Approximate values from a learned model (not calculations)

When monoclinic RaTl2O4 (P2_1/m) (T/K = 300) is calculated with ML-r2SCAN, the κ_lat (grain size 100 nm) is 2.07 W/(m K).